{"formula": "Rh3NaCs2F12", "sg": "R-3m", "xc": "ML-r2SCAN+SOC", "energy separation of the spin-split conduction bands [meV]": 0}
{"formula": "Bi16Sn7ScK3Te34", "sg": "P21", "xc": "ML-r2SCAN+SOC", "energy separation of the spin-split conduction bands [meV]": 52}
{"formula": "dilithium chromate (Li2CrO4)", "sg": "Fddd", "xc": "ML-r2SCAN+SOC", "energy separation of the spin-split conduction bands [meV]": 0}
{"formula": "SnAgP2C2O6F15", "sg": "P2/c", "xc": "ML-r2SCAN+SOC", "energy separation of the spin-split conduction bands [meV]": 0}
{"formula": "N4H10Cu", "sg": "P-1", "xc": "ML-r2SCAN+SOC", "energy separation of the spin-split conduction bands [meV]": 0}
{"formula": "Bi2Ba6PN", "sg": "P21/c", "xc": "ML-r2SCAN+SOC", "energy separation of the spin-split conduction bands [meV]": 0}
{"formula": "AgLaCaTe3", "sg": "Cmcm", "xc": "ML-r2SCAN+SOC", "energy separation of the spin-split conduction bands [meV]": 0}
{"formula": "CsCa2IO6", "sg": "R3", "xc": "ML-r2SCAN+SOC", "energy separation of the spin-split conduction bands [meV]": 0}
{"formula": "C7H4BrN3O2", "sg": "P-1", "xc": "ML-r2SCAN+SOC", "energy separation of the spin-split conduction bands [meV]": 0}
{"formula": "CsAgN2O6", "sg": "C2/m", "xc": "ML-r2SCAN+SOC", "energy separation of the spin-split conduction bands [meV]": 0}
{"formula": "AgYRaTeS2", "sg": "Cmcm", "xc": "ML-r2SCAN+SOC", "energy separation of the spin-split conduction bands [meV]": 0}
{"formula": "GaAuTe2", "sg": "Pccm", "xc": "ML-r2SCAN+SOC", "energy separation of the spin-split conduction bands [meV]": 0}
{"formula": "SnInKSe4", "sg": "P1", "xc": "ML-r2SCAN+SOC", "energy separation of the spin-split conduction bands [meV]": 0}
{"formula": "RhCuS2", "sg": "R3m", "xc": "ML-r2SCAN+SOC", "energy separation of the spin-split conduction bands [meV]": 1}
{"formula": "C5H8Cr2O", "sg": "P-1", "xc": "ML-r2SCAN+SOC", "energy separation of the spin-split conduction bands [meV]": 0}
{"formula": "WV2PaKO11", "sg": "P-1", "xc": "ML-r2SCAN+SOC", "energy separation of the spin-split conduction bands [meV]": 0}
{"formula": "ThLi2Te3", "sg": "C2/m", "xc": "ML-r2SCAN+SOC", "energy separation of the spin-split conduction bands [meV]": 0}
{"formula": "glycine sodium nitrate (Na(C2H5O2N)(NO3))", "sg": "Cc", "xc": "ML-r2SCAN+SOC", "energy separation of the spin-split conduction bands [meV]": 0}
{"formula": "RbLiLa2O4", "sg": "Cmcm", "xc": "ML-r2SCAN+SOC", "energy separation of the spin-split conduction bands [meV]": 0}
{"formula": "Hg2NaRbSO", "sg": "P3", "xc": "ML-r2SCAN+SOC", "energy separation of the spin-split conduction bands [meV]": 0}
{"formula": "TlGa5Te8", "sg": "P-42m", "xc": "ML-r2SCAN+SOC", "energy separation of the spin-split conduction bands [meV]": 22}
{"formula": "TiVO7N", "sg": "Imm2", "xc": "ML-r2SCAN+SOC", "energy separation of the spin-split conduction bands [meV]": 0}
{"formula": "AuLa4LiO8", "sg": "Cmmm", "xc": "ML-r2SCAN+SOC", "energy separation of the spin-split conduction bands [meV]": 0}
{"formula": "Li4TlS3Br", "sg": "P-1", "xc": "ML-r2SCAN+SOC", "energy separation of the spin-split conduction bands [meV]": 0}